Surrogate-model predictions

{"formula": "m-ZrO2", "case": "Mn on Zr's site next to Y on Zr's site", "xc": "estimated HSE06", "binding energy (positive if they attract) (Mn_Zr(+2) + Y_Zr(-1) → Mn_Zr–Y_Zr(+1)) [eV]": 0.59}
{"formula": "wurtzite GaN", "case": "+1 state of diffusing I interstitials", "xc": "ML-predicted r2SCAN", "migration energy [eV]": 1.22}
{"formula": "alpha-quartz SiO2", "sg": "P3221", "case": "complex of a H atom at an interstitial site and a Na interstitial", "xc": "ML-HSE06", "neutral-state association energy [eV]": 4.47}
{"formula": "alpha-Ge", "case": "Cr interstitial with interstitial C as its nearest neighbour", "xc": "surrogate HSE06", "fixed-charge binding energy for C_i(0) + Cr_i(+1) → C_i–Cr_i(+1) [eV]": 1.47}